Rough figures, taken from calculations and perturbed at random.

Method: approximate DFT-HSE06; property: energy relative to the main interface site (in place of Si, in the interior of Si0.75Ge0.25); structure: the Si₀.₇₅Ge₀.₂₅/Si(001) heterojunction with Tl on an interfacial Ge or Si site (1.69 × 10¹⁴ atoms per square centimeter) (remark: the alloy is an ordered stand-in); value: about -0.01 eV.
The approximate DFT-HSE06 functional places the metastable transition level below conduction band (-3/-4) for Si on Al's site next to a vacancy of O in theta-Al2O3 (C2/m) (remark: Si_Al–v_O(-4) can rearrange into a lower defect; some electrons of Si_Al–v_O(-4) may be the host's own; Si_Al–v_O(-4) may not be converged) at -0.14 eV.
Question: For P63/mmc WB2(0001) on Pm-3m Sc3InN(111), what is the work of separation in approximate r2SCAN+rVV10? Answer: about 4.8 J/m².
Q: What is the approximate r2SCAN (Ansatz, on VASP's structure) segregation energy from the bulk for substitutional Se on Ge site 3, coordinated by 1 Ti, 1 Ge and 2 Si, in atomic layer 3 of the Si₀.₅Ge₀.₅/amorphous Ti₀.₆₂(Si,Ge)0.38 interface (sample 3)? A: about -2.0 eV.
What does approximate r2SCAN with HSE06 band edges give for the electron barrier of the ErSi/AlGaSb₂(001) interface (remark: this method failed a lab check: a barrier's change between two contacts on one III–V crystal; this method failed a lab check: a barrier's change between two nitrides or other such compounds on Si or Ge; 4f levels left out)? 0.48 eV.
Approximate DFT-HSE06 transition level below conduction band (+1/0) for the lutetium–lanthanum complex (Lu_Hf–La_Hf) in monoclinic hafnium(IV) oxide (remark: the host may rearrange around La_Hf–Lu_Hf(+1); the host may rearrange around La_Hf–Lu_Hf(0)): 5.22 eV.
